Machine-learning estimates, not calculations

| Compound | Space group | Case | Theory | Remark | Result |
|---|---|---|---|---|---|
| Si | - | Niᵢ-Ni(Si) | ML-estimated HSE06 | shallow levels aren't counted | trap level E_t − E_v (0/-) 0.8 eV |
| theta-Al₂O₃ | - | Vac(O)-P(Al) | estimated HSE06 | shallow levels aren't counted | trap level E_t − E_v (0/-) 5.45 eV |
| anatase TiO2 | I41/amd | Ge on Ti's site next to Zn on Ti's site | ML-HSE06 | shallow levels aren't counted | trap level E_t − E_v (+/0) 0.72 eV |
| monoclinic Ga₂O₃ | - | Mo(Ga)-Mn(Ga) | estimated HSE06 | shallow levels aren't counted | trap level E_t − E_v (+/0) 2.51 eV |
| HfZrO₄ | Pc | Hᵢ-Zn(Hf), ordered alloy | ML-estimated HSE06 | shallow levels aren't counted | trap level E_t − E_v (2+/+) 0.41 eV |
| HfO2 | Pca21 | P on Hf's site next to Y on Hf's site | ML-estimated HSE06 | shallow levels aren't counted | trap level E_t − E_v (2+/+) 0.51 eV |
| AlN | - | Fe(Al)-Br(N) | estimated HSE06 | shallow levels aren't counted | trap level E_t − E_v (2+/+) 1.77 eV |
| GaAs | - | Niᵢ-Vac(Ga) | ML-estimated HSE06 | shallow levels aren't counted | trap level E_t − E_v (2-/3-) 1.2 eV |
| hexagonal La₂O₃ | - | Fᵢ-Cl(O) | ML-estimated HSE06 | shallow levels aren't counted | trap level E_t − E_v (-/2-) 5.16 eV |
| hexagonal GeO₂ | - | Vac(Ge)-Ti(Ge) | surrogate HSE06 | shallow levels aren't counted | trap level E_t − E_v (0/-) 3.17 eV |
| baddeleyite (ZrO₂) | - | P(Zr)-Ni(Zr) | ML-estimated HSE06 | shallow levels aren't counted | trap level E_t − E_v (+/0) 1.47 eV |
| InGaZnO₄ | P2/m | Sn(Zn)-B(In), ordered alloy | estimated HSE06 | shallow levels aren't counted | trap level E_t − E_v (2+/+) 2.92 eV |
| 4H-SiC | P6₃mc | Fᵢ-N(Si) | ML-HSE06 | shallow levels aren't counted | trap level E_t − E_v (0/-) 2.7 eV |
| quartz (SiO₂) | P3₂21 | Feᵢ-Vac(O) | ML-predicted HSE06 | shallow levels aren't counted | trap level E_t − E_v (3+/2+) 0.79 eV |
| HfSiO4 | I41/amd | Mg on Hf's site next to Sn on Hf's site | estimated HSE06 | shallow levels aren't counted | trap level E_t − E_v (2-/4-) 5.8 eV |
| cubic BN | - | Vac(B)-In(B) | ML-HSE06 | shallow levels aren't counted | trap level E_t − E_v (+/0) 0.61 eV |
| beta-Si₃N₄ | P6₃/m | Y(Si)-O(N) | estimated HSE06 | shallow levels aren't counted | trap level E_t − E_v (0/2-) 4.71 eV |
| bixbyite In2O3 | Ia-3 | S on O's site next to Y on In's site | ML-predicted HSE06 | shallow levels aren't counted | trap level E_t − E_v (2+/0) 1.65 eV |
| rhombohedral LaAlO₃ | - | Li(Al)-Ca(La) | surrogate HSE06 | shallow levels aren't counted | trap level E_t − E_v (2+/+) 0.11 eV |
| diamond-cubic Ge | Fd-3m | Be on Ge's site next to Li on Ge's site | ML-HSE06 | shallow levels aren't counted | trap level E_t − E_v (2-/3-) 0.43 eV |
| GaN | - | Feᵢ-Hf(Ga) | ML-predicted HSE06 | shallow levels aren't counted | trap level E_t − E_v (2+/+) 2.04 eV |
| cassiterite (SnO₂) | - | N(O)-B(Sn) | surrogate HSE06 | shallow levels aren't counted | trap level E_t − E_v (2+/-) 1.78 eV |
| zinc-blende SiGe | F-43m | Sb on Si's site next to interstitial Na, an ordered alloy | ML-estimated HSE06 | shallow levels aren't counted | trap level E_t − E_v (2+/0) 0.91 eV |
| diamond (C) | - | Vac(C)-Pd(C) | surrogate HSE06 | shallow levels aren't counted | trap level E_t − E_v (2-/3-) 5.17 eV |